Machine-learning estimates, not calculations

At the surrogate r2SCAN+rVV10 level, Pm-3m RuAl(111) on Pnnm Zr2Se(110) shows a W_sep of 4.55 J/m2. According to surrogate r2SCAN+rVV10, Sr (001) on top of La2SiO5 (−101) (X1 oxyorthosilicate type) (remark: this method failed a lab check: a work of adhesion's change between two substrates) has a W_sep of 0.67 J/m2. At the surrogate r2SCAN+rVV10 level, cubic Pd13Te3 (100)/trirutile MgSb2O6 (100) (remark: this method failed a lab check: work of separation) shows a W_sep of 1.42 J/m2. At the surrogate r2SCAN+rVV10 level, P-421c Pd4S(100) on P4/mmm NbRu(111) shows a W_sep of 4.48 J/m2.